# Estimates from a network trained on simulations for possibly hypothetical materials (not calculations)

Formula	Space group	Functional	Shear modulus [GPa]
Pt2SeS	P42	ML-r2SCAN+rVV10	36.9
Ta4AgS8	P-62c, #190	ML-r2SCAN+rVV10	30.0
Mn5Al2Fe3Si2Rh6	Cmmm	ML-DFT (r2SCAN)	99
TiCa3O5	P1, #1	ML-DFT (r2SCAN)	57